ML-r2SCAN+rVV10 shifted to the HSE06 gap gives GdLi3I3Br3 (R3) a birefringence at 589 nm of 0.0134.

ML-r2SCAN+rVV10 shifted to the HSE06 gap predicts that AuRbPSe2S (C2/m) has a birefringence at 589 nm of 0.28.

ML-r2SCAN+rVV10 shifted to the HSE06 gap predicts that Mn3MgBr8 (manganese magnesium bromide) (C2) has a birefringence at 589 nm of 0.039.

ML-r2SCAN shifted to the HSE06 gap predicts that K3AlAs2 (potassium aluminum arsenide) (Ibam) has a birefringence at 589 nm of 0.213.

ML-r2SCAN+rVV10 shifted to the HSE06 gap gives CuAlBr4 (copper aluminum bromide) (Pna21) a birefringence at 589 nm of 0.0168.

ML-r2SCAN shifted to the HSE06 gap gives K9Na17Ta2Se6O36 (Amm2) a birefringence at 589 nm of 0.0096.

ML-r2SCAN shifted to the HSE06 gap gives TiSe2O6 (P21/c) a birefringence at 589 nm of 0.128.

ML-r2SCAN shifted to the HSE06 gap gives Rh3FeZn9Al2O18 (P1) a birefringence at 589 nm of 0.052.